# ML estimates for real and hypothetical materials (not first-principles results)

With ML-DFT (r2SCAN), we obtain for ZnScO (space group P21/c) an E_f of -2.19 eV atom⁻¹. Calculations on rhombohedral Ba3Sr7NiPd (space group R3m) with ML-r2SCAN+rVV10 yield an E_f of -0.08 eV atom⁻¹. Calculations on orthorhombic FeRhBi2 (space group Pmm2) with ML-r2SCAN+rVV10 yield an E_f of 0.02 eV atom⁻¹. With ML-DFT (r2SCAN), we obtain for orthorhombic PdTaBO6 (space group Pna2_1) an E_f of -2.02 eV atom⁻¹.